Machine-learning estimates, not calculations

Task: estimate the estimated r2SCAN+rVV10 result for Al(111) (Fm-3m) deposited on PtGe(011) (Pnma).
Answer: work of separation 1.92 J/m2

Q: What does estimated r2SCAN+rVV10 give for the interface between Tl(0001) and LiF(001) (remark: this method failed a lab check: a work of adhesion's change between two substrates)?
A: The work of separation is 0.29 J/m2.

Task: estimate the estimated r2SCAN+rVV10 result for ZrRh3(100) (Pm-3m) deposited on AlGaAs2(001) (P-4m2) [zincblende (100)] (remark: this method failed a lab check: work of separation).
Answer: work of separation 3.25 J/m2

Task: estimate the estimated r2SCAN+rVV10 result for BeO(10-10) (P63mc) deposited on KAuO2(010) (Pmmm).
Answer: work of separation 0.26 J/m2

Task: estimate the estimated r2SCAN+rVV10 result for CoGe2(201) (Cmce) deposited on Pd5B2(100) (C2/c).
Answer: work of separation 2.66 J/m2

Q: What does estimated r2SCAN+rVV10 give for P-3m1 NiTe2(0001) on P6/mmm ZrB2(10-11)?
A: The work of separation is 1.48 J/m2.

Task: estimate the estimated r2SCAN+rVV10 result for ZrS(001) (P4/nmm) deposited on CoAsS(010) (Pca21) (remark: this method failed a lab check: work of separation).
Answer: work of separation 0.65 J/m2

Q: What does estimated r2SCAN+rVV10 give for TiIr3(100) (Pm-3m) deposited on GdInO3(10-10) (P63cm) (remark: this method failed a lab check: work of separation)?
A: The work of separation is 2.68 J/m2.

Task: estimate the estimated r2SCAN+rVV10 result for Sb2Te3(0001) (R-3m) deposited on PbF2(111) (Fm-3m).
Answer: work of separation 0.35 J/m2

Task: estimate the estimated r2SCAN+rVV10 result for TaB(010) (Cmcm) deposited on Li3N(11-20) (P6/mmm) (remark: this method failed a lab check: work of separation).
Answer: work of separation 3.32 J/m2

Q: What does estimated r2SCAN+rVV10 give for the interface between TiAl(101) and β-gallia-type Ga2O3(100) (remark: this method failed a lab check: a work of adhesion's change between two substrates)?
A: The work of separation is 1.29 J/m2.

Task: estimate the estimated r2SCAN+rVV10 result for Fm-3m Ag(100) on P63/mmc Hf3Al3C5(0001).
Answer: work of separation 2.66 J/m2

Q: What does estimated r2SCAN+rVV10 give for Cr3C(010) (Pnma) deposited on YH2(110) (Fm-3m)?
A: The work of separation is 2.69 J/m2.

Q: What does estimated r2SCAN+rVV10 give for R-3m RbSmSe2(10-14) on Pnma SnSe(100)?
A: The work of separation is 0.48 J/m2.

Q: What does estimated r2SCAN+rVV10 give for Ti2O(10-10) (P-3m1) deposited on TiO2(100) (P42/mnm) (remark: this method failed a lab check: work of separation)?
A: The work of separation is 4.51 J/m2.

Q: What does estimated r2SCAN+rVV10 give for YSi(001) (Cmcm) deposited on Cu3VS4(110) (P-43m) (remark: this method failed a lab check: work of separation)?
A: The work of separation is 1.59 J/m2.

Q: What does estimated r2SCAN+rVV10 give for PrPt2(110) (Fd-3m) deposited on Ta2GaC(0001) (P63/mmc)?
A: The work of separation is 4.2 J/m2.

Q: What does estimated r2SCAN+rVV10 give for Fm-3m Ni(111) on R-3c CaCO3(0001) (remark: this method failed a lab check: work of separation)?
A: The work of separation is 0.84 J/m2.

Task: estimate the estimated r2SCAN+rVV10 result for NbRu(111) (P4/mmm) deposited on YTaO4(001) (P2/c) (remark: this method failed a lab check: work of separation).
Answer: work of separation 2.33 J/m2

Task: estimate the estimated r2SCAN+rVV10 result for VP(10-10) (P63/mmc) deposited on NiSb2(101) (Pnnm).
Answer: work of separation 1.93 J/m2

Q: What does estimated r2SCAN+rVV10 give for YGe(010) (Cmcm) deposited on PbSe(111) (Fm-3m) (remark: this method failed a lab check: work of separation)?
A: The work of separation is 1.41 J/m2.

Q: What does estimated r2SCAN+rVV10 give for Nb3Sn(100) (Pm-3n) deposited on Cu2ZnSnS4(100) (I-4) (remark: this method failed a lab check: work of separation)?
A: The work of separation is 2.72 J/m2.

Task: estimate the estimated r2SCAN+rVV10 result for TlBr(110) (Pm-3m) deposited on AgCl(100) (Fm-3m).
Answer: work of separation 0.53 J/m2

Q: What does estimated r2SCAN+rVV10 give for Fd-3m Co3O4(110) on I-4 BAsO4(100)?
A: The work of separation is 0.98 J/m2.